The (113) facet of Tb₂Pd₅Si₂ in #123 was studied in ML-r²SCAN, where its workfunction equals 4.12 eV. Within ML-r²SCAN, the (112̄0) facet of Ge₂S₃ in #167 is found to have a surface energy σ of 0.13 J/m^2. Within ML-HSE06, amorphous Si₀.₇₁Mg₀.₂₂Al₀.₀₇Ox (remark: a learned potential made the glass) is found to have an estimated band gap including tail states of 5.62 eV. KAg₂NbBr₈ in #2 was studied in ML-r²SCAN+rVV10, where its formation enthalpy equals -0.93 eV per atom. Within ML-r²SCAN, Si3Re on amorphous Al2O3 (remark: a learned potential made the glass; this method failed a lab check) is found to have an effective workfunction Φ_eff of 4.05 eV. Within ML-r²SCAN, CeCu₂O₂(PO₄) in #62 (at 300 K) is found to have a kL (no isotope scattering) of 1.57 W m⁻¹ K⁻¹. S on the Cu site in TaCu₄Ag₂B₃S₁₀ in #139 was studied in ML-r²SCAN with HSE06 band edges (remark: further charges may be stable), where its charge-state transition level (+1/0) referenced to the VBM equals 0.46 eV. Within ML-HSE06, CoYF5 in C2/c is found to have an estimated band-gap energy of 5.18 eV.